Learned estimates of DFT results.

| Crystal | Space group | System | Functional | Remark | Result |
|---|---|---|---|---|---|
| tetragonal CaCuGa₆ intermetallic | P4/mmm | - | ML-r2SCAN | - | plasma frequency ω_p 5.58 eV |
| Fm3̄m NbC(100)/Fddd TiSi₂(001) junction, lattice match 4 | - | - | ML-r2SCAN+rVV10 | this method failed a lab check | work of separation 2.73 J m-2 |
| cubic TcSeS | F4̄3m | - | ML-r2SCAN | - | m_h* 1.22 mₑ |
| monoclinic Rh₄IrCu intermetallic | C2/m | (100) surface | ML-r2SCAN | - | workfunction 4.90 eV |